Si₂₆.₇Sc₈O₆₅.₃ glass by an ML model of a learned potential -> density 2.44 g/cm³
GeSiTe glass (atomic ratio Ge:Si:Te = 16:77:7) by an ML model of a learned potential -> density 4.01 g/cm³
amorphous Ge16Ga30Se36Te18 by an ML model of a learned potential -> density 4.80 g/cm³
Si₃₂.₅Al₁O₆₆.₅ glass by an ML model of a learned potential -> density 2.19 g/cm³
amorphous Sb26Ge15Te59 by an ML model of a learned potential -> density 5.86 g/cm³
amorphous Si55Sc45 oxynitride with 26% N by an ML model of a learned potential -> density 3.12 g/cm³
La₁₇.₈Ta₁₅.₈O₆₆.₃ glass by an ML model of a learned potential -> density 6.09 g/cm³
GeAsSeS glass (atomic ratio Ge:As:Se:S = 3:12:72:13) by an ML model of a learned potential -> density 3.85 g/cm³
amorphous Si88Nb12 oxide by an ML model of a learned potential -> density 2.42 g/cm³
Al₁₇.₈Ta₁₅.₈O₆₆.₃ glass by an ML model of a learned potential -> density 5.34 g/cm³
Si₂₉.₆Al₃.₁Sc₁.₄O₆₅.₉ glass by an ML model of a learned potential -> density 2.24 g/cm³
GeSiSe glass (atomic ratio Ge:Si:Se = 45:5:50) by an ML model of a learned potential -> density 4.49 g/cm³